Estimates, from a fitted model

Example 2.3. Na3AgSe2 has an ML-estimated formation enthalpy of -0.98 eV/at..